Surrogate-model predictions

Within ML-estimated HSE06, Si-site Al neighboring Si-site Y (AlSi–YSi) in alpha-quartz SiO2 (P3221, No. 154) is found to have an association energy (positive means attraction) for Al_{Si} (q = 0) + Y_{Si} (q = 0) → (Al_{Si}–Y_{Si}) (q = 0) of 1.17 eV.
Within ML-HSE06, Zn-site Lu neighboring Zn-site W (LuZn–WZn) in zinc-blende ZnS (F-43m, No. 216) is found to have an association energy (positive means attraction) for Lu_{Zn} (q = +1) + W_{Zn} (q = -2) → (Lu_{Zn}–W_{Zn}) (q = -1) of 1.05 eV.
Within estimated HSE06, Ti migration by the interstitial mechanism in Si3N4 (P63/m) (β-phase, charge +3) is found to have a migration barrier of 0.77 eV.
O-site P neighboring interstitial F (P_{O}–F_{i}) in rutile TiO2 (P42/mnm, No. 136) was studied in ML-predicted HSE06 (remark: shallow levels aren't counted), where its trap level Et − Ev (4+/6+) equals 1.28 eV.